ML estimates for materials that may not exist (not simulated directly):

a-Zn0.39W0.27Ge0.23In0.11O1.82
functional: ML-r2SCAN with HSE06's shift
remark: a learned potential made the glass; this method failed a lab check
estimated optical band gap (Tauc): 4.08 eV

a-Al0.8Si0.2O1.37N0.15 in contact with 4H-SiC
functional: ML-r2SCAN with hybrid band edges
remark: a learned potential made the glass; this method failed a lab check
ΔEc (Al0.8Si0.2O1.37N0.15 relative to 4H-SiC): 1.18 eV

amorphous Ge70Ru22Mg8 oxide
functional: an ML model of a learned potential
dens.: 3.54 g/cm3

F-43m AlAs(110) on R-3m Bi2Se3(0001)
functional: ML-r2SCAN+rVV10 with HSE06 band edges
VBM of AlAs relative to Bi2Se3: 0.31 eV

Sn7AuBr6O8F8 (P-1)
functional: ML-r2SCAN+rVV10
remark: without LO-TO splitting
maximum zone-center phonon frequency (no LO-TO splitting): 776 1/cm

Sc2O2S (P6_3/mmc, no. 194), N_{O} center
functional: ML-HSE06
remark: further charges may be stable
E(0/−) - E_VBM: 0.31 eV

amorphous hafnium silicon oxynitride (Si/(Hf+Si) = 0.15, N/(N+O) = 0.38)
functional: ML-r2SCAN with HSE06's shift
remark: a learned potential made the glass; this method failed a lab check
estimated optical band gap (Tauc): 3.65 eV

ZnIn2SiAs4(102) surface (I-42m, no. 121)
functional: ML-RPBE
H adsorption energy (RPBE): -0.01 eV

PdCoO2/AlN(000-1) interface
functional: ML-r2SCAN with HSE06 band edges
remark: this method failed a lab check
Schottky barrier height for electrons: 4.18 eV

Nb4N5 on In2AsP(110)
functional: ML-r2SCAN
interface energy: 1.59 J/m²

LiGaAs2O7 (C2, no. 5)
functional: ML-HSE06
high-frequency dielectric constant: 3.12

cubic PtAl(111) on a tetragonal BaZrN2(001) substrate
functional: ML-r2SCAN+rVV10 with HSE06 band edges
remark: this method failed a lab check
Schottky barrier height for electrons: 0.34 eV